Estimated by a model fitted to DFT

monoclinic gallium oxide, Mo_Ga-Be_i by surrogate HSE06 -> association energy (neutral defects, > 0 is attractive) 0.35 eV
β-silicon nitride (P63/m, #176), Ge_Si-N_Si by ML-HSE06 -> association energy (Fermi level at the conduction band minimum, > 0 is attractive) -1.52 eV
HZO (Pc, #7), Cu_Zr-Li_Hf, ordered alloy phase by estimated HSE06 -> association energy (Cu_Zr¹⁻ + Li_Hf⁰ ⇌ (Cu_Zr–Li_Hf)¹⁻, > 0 is attractive) 1.27 eV
wurtzite gallium nitride, Be_i-N_i by ML-estimated HSE06 -> association energy (Be_i²⁺ + N_i⁰ ⇌ (Be_i–N_i)²⁺, > 0 is attractive) 1.01 eV